A fitted model's guesses for real and hypothetical materials (not calculations):

formula  symmetry  theory  R at λ = 550 nm [%]
Zr$_{3}$CoSe$_{6}$  R$\bar{3}$, rhombohedral  ML-r²SCAN  33.6
Zr$_{12}$LaAs$_{3}$  P4/mmm, tetragonal  ML-r²SCAN  55.4